Surrogate-model predictions for materials that may not exist (not simulated directly):

crystal  symmetry  functional  result
Ti4La2O11  No. 15  ML-HSE06  electronic part of the relative permittivity (ε_el) 4.48
BaMg3Si5PtO16  No. 5  ML-HSE06  electronic part of the relative permittivity (ε_el) 2.96
TaHfInO6  No. 163  ML-r2SCAN  electronic part of the relative permittivity (ε_el) 4.54
TlBr2F  No. 12  ML-HSE06  electronic part of the relative permittivity (ε_el) 3.73
SnLa2BaO6  No. 146  ML-HSE06  electronic part of the relative permittivity (ε_el) 3.88
La5Pm3O12  No. 217  ML-r2SCAN and HSE06  electronic part of the relative permittivity (ε_el) 3.79
MgCd2Cu4Si3Se11  Pc  ML-r2SCAN  electronic part of the relative permittivity at the r²SCAN level 7.30
Sc2CdF8  No. 82  ML-r2SCAN  electronic part of the relative permittivity at the r²SCAN level 2.69
Al2CaSiO3N2  No. 7  ML-HSE06  electronic part of the relative permittivity (ε_el) 3.18
HgBa2Si2O7  No. 15  ML-r2SCAN  electronic part of the relative permittivity (ε_el) 3.21
CoW3P6O24  No. 146  ML-HSE06  electronic part of the relative permittivity (ε_el) 3.53
BaCuS2O8  No. 2  ML-r2SCAN  electronic part of the relative permittivity (ε_el) 3.02
Zn4CaO5  No. 107  ML-r2SCANh  electronic part of the relative permittivity (ε_el) 3.90
Eu4SrRaO8  No. 26  ML-PBE0  electronic part of the relative permittivity (ε_el) 3.99
CaBeAsO4F  No. 15  ML-r2SCAN  electronic part of the relative permittivity (ε_el) 2.83
CsRbCa8Rh6O18  Ama2  ML-HSE06  electronic part of the relative permittivity (ε_el) 4.70